- BaCa7F16 (space group P21/m, monoclinic), point defect Nd_Ca, in the growth that favours it most: ML-r2SCAN with HSE06 band edges (remark: further charges may be stable) formation energy for EF in the middle of the band gap -2.42 eV
- Ge3Se2Te (space group P3m1, trigonal), point defect Rb_Ge, in the growth that favours it most: ML-r2SCAN+rVV10 with HSE06 band edges (remark: further charges may be stable) formation energy for EF in the middle of the band gap 1.07 eV
- As2IrRhTi2 (space group Pm, monoclinic), point defect P_As, in the growth that favours it most: ML-r2SCAN with HSE06 band edges (remark: further charges may be stable) formation energy for EF in the middle of the band gap 0.31 eV
- Al7AuF24 (space group I4/m, tetragonal), point defect F_i, in the growth that favours it most: ML-r2SCAN with HSE06 band edges (remark: further charges may be stable) formation energy for EF in the middle of the band gap 2.23 eV
- Er3Al5O12 (space group Ia-3d), F on O's site, in the growth that favours it most: ML-r2SCAN with HSE06 band edges (remark: further charges may be stable) formation energy for EF in the middle of the band gap -0.69 eV
- Al2GeN4Zn (space group I-42m, tetragonal), point defect Cu_i: an ML model of the study of a defect (r2SCAN, against HSE06's band edges, with one trapped carrier's self-interaction removed) (remark: further charges may be stable) defect formation energy E_f (EF at midgap, most favorable chemical potentials) 4.31 eV
- Cd5Cs2Se8Sn (space group C2/c, monoclinic), point defect V_Se, in the growth that favours it most: ML-r2SCAN with HSE06 band edges (remark: further charges may be stable) formation energy for EF in the middle of the band gap 1.07 eV
- GaNaS (space group Pnma, orthorhombic), point defect F_S, in the growth that favours it most: ML-r2SCAN with HSE06 band edges (remark: further charges may be stable) formation energy for EF in the middle of the band gap 1.44 eV
- S12Sc3Ti3Y (space group P21, monoclinic), point defect Al_Ti, in the growth that favours it most: ML-r2SCAN with HSE06 band edges (remark: further charges may be stable) formation energy for EF in the middle of the band gap 0.67 eV
- In2O5Sn (space group Cmcm, orthorhombic), point defect Mg_In, in the growth that favours it most: ML-r2SCAN with HSE06 band edges (remark: further charges may be stable) formation energy for EF in the middle of the band gap 1.46 eV
- LuVO4 (space group I41/a), Cl on O's site, in the growth that favours it most: ML-r2SCAN with HSE06 band edges (remark: further charges may be stable) formation energy for EF in the middle of the band gap 1.22 eV
- Cu2GeHgS2Te2 (space group C2, monoclinic), point defect V_Te, in the growth that favours it most: ML-r2SCAN+rVV10 with HSE06 band edges (remark: further charges may be stable) formation energy for EF in the middle of the band gap 1.22 eV